- Co2SiZn2 (P-3m1): ML-r2SCAN density of states at the Fermi energy 0.66 per eV per atom